Machine-learning estimates, not calculations

With ML-predicted HSE, we obtain for the yttrium-yttrium pair (Y_Si–Y_Si) in β-Si3N4 (P6_3/m) (remark: shallow levels aren't counted) a (+1/0) defect level above the top of the valence band of 0.34 eV.

With surrogate HSE, we obtain for the cobalt-sodium pair (Co_i–Na_Cd) in sphalerite-type CdTe (remark: shallow levels aren't counted) a (+1/0) defect level above the top of the valence band of 0.53 eV.

With ML-predicted HSE, we obtain for the manganese-lanthanum pair (Mn_Hf–La_Hf) in orthorhombic HfO2 (Pca2_1) (remark: shallow levels aren't counted) a (−2/−3) defect level above the top of the valence band of 3.37 eV.

With surrogate HSE, we obtain for the sodium-calcium pair (Na_Ga–Ca_Zn) in monoclinic InGaZnO4 (P2/m) (an ordered alloy) (remark: shallow levels aren't counted) a (+1/0) defect level above the top of the valence band of 0.22 eV.

With estimated HSE, we obtain for the tellurium-magnesium pair (Te_O–Mg_Ce) in ceria (CeO2) (remark: shallow levels aren't counted) a (+4/+2) defect level above the top of the valence band of 1.24 eV.

With ML-predicted HSE, we obtain for Ga on Zn's site next to interstitial F in zinc-blende ZnS (F-43m) (remark: shallow levels aren't counted) a (+1/0) defect level above the top of the valence band of 0.01 eV.

With ML-predicted HSE, we obtain for the iron-boron pair (Fe_Al–B_Al) in wurtzite AlN (remark: shallow levels aren't counted) a (0/−1) defect level above the top of the valence band of 3.3 eV.

With estimated HSE, we obtain for the cobalt-carbon pair (Co_i–C_P) in zincblende GaP (remark: shallow levels aren't counted) a (0/−1) defect level above the top of the valence band of 2.18 eV.